Learned estimates of DFT results for materials that may not exist:

| Crystal | Space group | Theory | Surface energy per unit area [J/m2] |
|---|---|---|---|
| MnCrCoSi₂(001) surface | P4/nmm, tetragonal | ML-r²SCAN | 1.9 |
| RbSrBr₃(101̄7) surface | R3̄, rhombohedral | ML-r²SCAN | 0.2 |